Properties predicted by machine learning (not calculations)

Q: What does ML-HSE06 give for KY<sub>3</sub>SnBiSb<sub>3</sub> in P3m1?
A: The predicted bandgap is 0.0 eV.

Q: What does ML-r²SCAN+D3 give for amorphous Ge18S82 (remark: a learned potential made the glass)?
A: The predicted gap without tail states is 2.5 eV.